Estimates, from a fitted model

# ML-estimated energy gap [eV]; ML-estimated incompressibility [GPa]
BaMgSeF is 2.8 49.8
PrSi3N5 is 4.2 166
La0.95Sc0.05N5Si3 is 4.6 171
Si0.74Sn0.26 (Fd-3m) is 0.8 78
Co0.51Cd0.49O1.968 is 1.6 97
Tl2HfSrSe4 is 1.4 33.7
KScI4O12 is 4.4 29.8
Ti0.98Al0.02O2 is 3.2 209